These calculated values have been blurred a little, so none is exact.

The approximate PBE0 number for the binding energy (positive if they attract) (Sn_Si(0) + Na_i(-1) → Sn_Si–Na_i(-1)) of Sn on Si's site next to interstitial Na in alpha-quartz SiO2 (P3221) (remark: the host may rearrange around Sn_Si–Na_i(-1); the host may rearrange around Na_i(-1)) is about 4.15 eV.
According to approximate r²SCAN, the migration barrier (along [0 0 1]) for interstitial Sn diffusion in silicon nitride (#176, β-phase, neutral charge state) equals about 0.1 eV.
For monolayer Mo0.75W0.25Te2 stacked on monolayer MoSTe, the electron barrier from the lower sheet into the upper at the approximate r2SCAN+rVV10 with HSE06 band edges level of theory is -0.4 eV.
If approximate PBE0 is used for the Vac_{O}-Vac_{O} associate in argutite (germanium dioxide) (remark: v_O–v_O(+4) may not be converged), the resulting transition level above valence band (+4/+2) is 1.8 eV.
For a TmAu(100) [Pm-3m] contact on In4Sn3O12(001) [P-1] (remark: this method failed a lab check: a barrier's change between two metals on one substrate; 4f levels left out), the hole barrier expected from approximate r2SCAN+rVV10 with HSE06 band edges is about 3.27 eV.
For interstitial Br diffusion in strontium titanate (#140, tetragonal, 1+ charge state) (remark: The lowest form's or the saddle's largest moves, in the smaller cell and then in HSE06, add up to over 0.8 Å, so HSE06's value is less sure), the approximate HSE06 migration barrier (in all three dimensions) is about 1.4 eV.
The metastable transition level above valence band (+1/0) obtained with approximate HSE06 for Hf on Al's site next to N on O's site in rhombohedral LaAlO3 (R-3c) is 1.31 eV.
With approximate r2SCAN (VASP, relaxed, spin orbit: False), the segregation energy from the bulk for the In-doped a-Ti0.62Si0.38/Si contact (sample 1, dopant on Si site 4 in plane 3, with 4 Si neighbors) is -0.83 eV.
The approximate r²SCAN data give the migration barrier (in all three dimensions) for interstitial N diffusion in molybdenum as about 0.95 eV.
Approximate HSE06 predicts the partition energy (inside Al0.25Ga0.75As less inside GaAs) for Cd replacing Al or Ga at the interface of Al0.25Ga0.75As grown on GaAs(001) (1.56×10¹⁴ cm⁻²) to be about 0.0 eV.
Approximate HSE06 + SOC predicts the electron barrier from the first layer into the second for the In0.125Al0.875As0.625Sb0.375–In0.4375Al0.5625As heterointerface, strained to InP (001) to be -0.31 eV.
With the approximate r2SCAN with HSE06 band edges functional, the electron barrier for a Co/AlGaN2(0001) Schottky junction (remark: this method failed its lab check) works out to about 2.23 eV.
Result for Fm-3m CaS(100) on Fm-3m MgO(100), approximate r2SCAN+rVV10 with HSE06 band edges level, conduction offset (film less substrate): -2.2 eV.
The short answer is that the approximate r²SCAN activation energy of diffusion for Mo migration by the vacancy mechanism in Ir (Fm-3m, fcc, on Ir's site, paired with a vacancy of Ir) is 4.0 eV.
